Learned estimates of DFT results for possibly hypothetical materials.

ML-DFT-r2SCAN run on Ba2HoTaS6 (space group I4/m, tetragonal) finished: electron effective mass along c = 0.36 mₑ
ML-DFT-HSE06 run on BaTc2O8 (space group C2/m) finished: estimated smallest same-k valence-to-conduction gap with SOC = 4.61 eV
ML-DFT-r2SCAN run on ordered Hf0.5Ti0.5Pd (space group P4/mmm, tetragonal) finished: density of states at the Fermi level = 0.81 per eV per atom
ML-r2SCAN+rVV10 run on In(101)/BaWO4(101) (scheelite type) stack (remark: this method failed a lab check) finished: contact angle (CA) = 103 °